Surrogate-model predictions

According to surrogate r²SCAN+rVV10, a film of Ba2Bi2O5(100) on Li3N(11-20) has a work of separation per unit area of 1.14 J m-2.

At the surrogate r²SCAN+rVV10 level, Fm-3m Au(100) on P63/mmc K3Bi(10-10) (remark: this method failed a lab check: work of separation) shows a work of separation per unit area of 1.07 J m-2.

According to surrogate r²SCAN+rVV10, a film of AlGaN2(010) [wurtzite (10-10)] on Sr2NI(10-11) has a work of separation per unit area of 0.71 J m-2.

According to surrogate r²SCAN+rVV10, a film of CoSi2(110) on NiF2(110) (remark: this method failed a lab check: work of separation) has a work of separation per unit area of 1.07 J m-2.